Machine-learning estimates, not calculations

According to surrogate r2SCAN+rVV10, the WN(101̄0)/MgTe(101̄0) interface (remark: this method failed a lab check: work of separation) has a work of separation W_sep of 0.43 J m-2.

According to surrogate r2SCAN+rVV10, Pnnm Ti2Se(100) on P21 HfZrO4(001) [ferroelectric hafnia (100)] (remark: this method failed a lab check: work of separation) has a work of separation W_sep of 2.45 J m-2.

According to surrogate r2SCAN+rVV10, Fm-3m Au(110) on R-3m Ti8C5(0001) has a work of separation W_sep of 4.06 J m-2.

At the surrogate r2SCAN+rVV10 level, the InTe(111)/HfB₁₂(100) interface shows a work of separation W_sep of 1.53 J m-2.

At the surrogate r2SCAN+rVV10 level, the Rb₂P₃(001)/HgCdTe₂(001) [zincblende (100)] interface shows a work of separation W_sep of 0.37 J m-2.

According to surrogate r2SCAN+rVV10, the Nb₃Si₂(111)/BaGeO₃(001) interface (remark: this method failed a lab check: work of separation) has a work of separation W_sep of 1.57 J m-2.

According to surrogate r2SCAN+rVV10, Pnma NiGe(001) on P63/mmc Sr(10-11) has a work of separation W_sep of 2.13 J m-2.

At the surrogate r2SCAN+rVV10 level, Immm Sr2PdO3(101) on Pnma SnS(100) shows a work of separation W_sep of 0.86 J m-2.